Estimates, from a fitted model

For each compound: ML-estimated band gap [eV]; ML-estimated volume per atom [Å³]; ML-estimated Young's modulus [GPa]; ML-estimated compression modulus [GPa]; ML-estimated formation enthalpy [eV/atom]
Ti0.15Cr0.85SiTe3: 0.34, 27, 45.0, 35, -0.35
NaAgSnHgS$_{4}$: 1.7, 25, 31.6, 38, -0.53
Ge2Rh6Se11: 0.65, 18.4, 144, 130, -0.52
Ho2HfTi2Se6S3: 0.37, 23, 72, 54, -1.64
CsY$_{0.3}$Er$_{0.7}$ZnSe$_{3}$: 2.5, 30, 42.6, 28, -1.62
Zn$_{0.85}$Ba$_{2.15}$Al$_{2}$P$_{4}$: 1.7, 24, 84, 54, -1.01
P1.9As0.1O5: 5.9, 12.4, 82, 44, -2.22
GeN: 2.2, 13.8, 147, 80, -0.18
Cs$_{0.15}$Rb$_{0.85}$YTe$_{2}$ [#194]: 2.3, 37, 42.8, 28, -1.60
RbY0.5Tm0.5S2: 3.9, 27, 72, 47, -2.15
Ba$_{2}$Bi$_{1.14}$As$_{0.86}$S$_{5}$: 1.6, 28, 48.3, 36, -1.25
Na$_{6}$Ge$_{2}$O$_{7}$ [#14]: 4.4, 13.8, 66, 54, -2.03
Ba$_{4}$Si$_{3}$Br$_{2}$O$_{9}$: 5.8, 18.5, 73, 60, -3.21
Ca$_{2}$PbS$_{4}$: 2.0, 24, 58, 47, -1.47
KInGeSe4: 2.3, 30, 25.9, 19, -0.77
La2CdSe4 [I-42d]: 1.9, 27, 67, 61, -1.82